Estimated by a model fitted to DFT

ML-predicted hybrid DFT (HSE06) gives aluminum replacing tin adjacent to silicon replacing tin in rutile SnO$_{2}$ a binding energy (positive if they attract) (between neutral defects) of 0.51 eV.
ML-hybrid DFT (HSE06) predicts that K on Ga's site next to Mg on Ga's site in beta-Ga2O3 (C2/m) has a binding energy (positive if they attract) (K_Ga(-1) + Mg_Ga(-1) → K_Ga–Mg_Ga(-2)) of -0.06 eV.
surrogate hybrid DFT (HSE06) predicts that gold on a lattice site adjacent to a chlorine interstitial in Si-I has a binding energy (positive if they attract) (Fermi level at mid-gap) of 1.14 eV.
estimated hybrid DFT (HSE06) gives a gallium interstitial adjacent to a nitrogen interstitial in wurtzite GaN (P6$_{3}$mc, No. 186) a binding energy (positive if they attract) (between neutral defects) of 3.03 eV.
ML-estimated hybrid DFT (HSE06) gives a potassium interstitial adjacent to a lithium interstitial in hexagonal BN a binding energy (positive if they attract) (K_i(+1) + Li_i(-1) → K_i–Li_i(0)) of 2.42 eV.
ML-hybrid DFT (HSE06) predicts that Mg on Al's site next to interstitial H in zinc-blende AlAs (F-43m) has a binding energy (positive if they attract) (Mg_Al(-1) + H_i(-1) → Mg_Al–H_i(-2)) of -0.34 eV.
estimated hybrid DFT (HSE06) gives zirconium replacing indium adjacent to a cobalt interstitial in bixbyite In$_{2}$O$_{3}$ (Ia$\bar{3}$, No. 206) a binding energy (positive if they attract) (Fermi level at mid-gap) of -0.81 eV.
ML-estimated hybrid DFT (HSE06) predicts that boron replacing silicon adjacent to a nitrogen interstitial in 3C-SiC (F$\bar{4}$3m, No. 216) has a binding energy (positive if they attract) (B_Si(-1) + N_i(+1) → B_Si–N_i(0)) of 2.3 eV.